Formula	Case	Theory	Four-phonon share of heat-carrying phonon scattering in per cent
spinel ZnSc2O4	at 300 K	ML-r²SCAN	5.11